compound & method & remark & work of separation [J/m²] \\
\hline
Ca (001)/SnO$_{2}$ (110) (rutile structure) interface & ML-r2SCAN+rVV10 & this method failed a lab check & 3.12 \\
La(001) on SnO2-ended BaSnO3(001) (cubic perovskite structure) & ML-r2SCAN+rVV10 & this method failed a lab check & 3.40 \\
Cr (110)/TiSi (210) (FeB structure) interface & ML-r2SCAN+rVV10 & this method failed a lab check & 3.67 \\
CuPd (110)/Li$_{2}$O (110) (antifluorite structure) interface & ML-r2SCAN+rVV10 & this method failed a lab check & 1.25 \\